Estimates for ideal, clean interfaces

ML-predicted r2SCAN+rVV10 run on I4/mmm In(001) on I41/amd Sn(110) finished: work of separation = 1.01 J/m²
ML-predicted r2SCAN+rVV10 run on Cmcm Y3Ge4(001) on P63/mmc Er(10-10) finished: work of separation = 2.74 J/m²
ML-predicted r2SCAN+rVV10 run on cubic SrHg(110)/cubic La(111) finished: work of separation = 1.42 J/m²
ML-predicted r2SCAN+rVV10 run on cubic VN(100)/rock-salt HoAs(100) finished: work of separation = 1.38 J/m²
ML-predicted r2SCAN+rVV10 run on Ruddlesden-Popper Ba2ZrS4(001)/cubic Cs2SnCl6(100) finished: work of separation = 0.22 J/m²
ML-predicted r2SCAN+rVV10 run on Sr(111) in contact with CaSnO3(001) (remark: this method failed a lab check: a work of adhesion's change between two substrates) finished: work of separation = 2.35 J/m²
ML-predicted r2SCAN+rVV10 run on rhombohedral Ni3S2(10-11)/orthorhombic PtSi(100) finished: work of separation = 1.63 J/m²
ML-predicted r2SCAN+rVV10 run on cubic Cu3Au(110)/cubic ZrB12(110) finished: work of separation = 3.57 J/m²
ML-predicted r2SCAN+rVV10 run on P63/mmc TaS2(0001) on Im-3m K(111) finished: work of separation = 1.5 J/m²
ML-predicted r2SCAN+rVV10 run on orthorhombic BaAu2P4(001)/α-CdP2(100) finished: work of separation = 1 J/m²
ML-predicted r2SCAN+rVV10 run on hexagonal Be(0001)/tetragonal Nb3B2(111) finished: work of separation = 4.05 J/m²
ML-predicted r2SCAN+rVV10 run on hexagonal Ru(0001)/cubic HfB12(111) finished: work of separation = 5.93 J/m²
ML-predicted r2SCAN+rVV10 run on Ba(110) in contact with baddeleyite-structured ZrO2(001) (remark: this method failed a lab check: a work of adhesion's change between two substrates) finished: work of separation = 1.24 J/m²
ML-predicted r2SCAN+rVV10 run on hexagonal C(0001)/hexagonal ZnO(0001)A (remark: this method failed a lab check: work of separation) finished: work of separation = 0.43 J/m²
ML-predicted r2SCAN+rVV10 run on monoclinic Ag2SiS3(001)/cubic BAs(100) finished: work of separation = 0.94 J/m²
ML-predicted r2SCAN+rVV10 run on Ce(001) in contact with W2C(101) (remark: this method has passed no lab check, and failed one on pairs that react) finished: work of separation = 4.05 J/m²
ML-predicted r2SCAN+rVV10 run on cubic CoAl(100)/cubic BaSnO3(100) (remark: this method failed a lab check: work of separation) finished: work of separation = 3.68 J/m²
ML-predicted r2SCAN+rVV10 run on tetragonal Sn(100)/rhombohedral CaCN2(01-12) (remark: this method failed a lab check: work of separation) finished: work of separation = 0.44 J/m²
ML-predicted r2SCAN+rVV10 run on L21 Co2MnAl(100)/cubic ScAs(100) finished: work of separation = 3.04 J/m²
ML-predicted r2SCAN+rVV10 run on Fm-3m Al(110) on I4/mcm Ta2B(101) finished: work of separation = 3.99 J/m²
ML-predicted r2SCAN+rVV10 run on P-4m2 AlGaAs2(100) [zincblende (110)] on P41212 SiO2(100) finished: work of separation = 1.58 J/m²
ML-predicted r2SCAN+rVV10 run on tetragonal MgSiAs2(001)/orthorhombic Sb2Se3(100) finished: work of separation = 0.69 J/m²
ML-predicted r2SCAN+rVV10 run on monoclinic SrBi2O4(100)/orthorhombic Sr2SnS4(100) finished: work of separation = 0.38 J/m²
ML-predicted r2SCAN+rVV10 run on A15 Nb3Au(111)/cubic PdCu3(100) finished: work of separation = 3.64 J/m²